Surrogate-model predictions

baddeleyite-type hafnium oxide, Ta_Hf–Naᵢ pair; ML-predicted HSE06 hybrid DFT (remark: shallow levels aren't counted); Ec − ε(+/0): 0.88 eV